Machine-learning estimates, not calculations

According to ML-predicted r²SCAN+rVV10, face-centered cubic Au(100) deposited on face-centered cubic Rh(110) has a work of interfacial separation of 3.38 J m-2.
At the ML-predicted r²SCAN+rVV10 level, P4/nmm TaMoN(001) on I4/m Hf5Te4(110) shows a work of interfacial separation of 1.18 J m-2.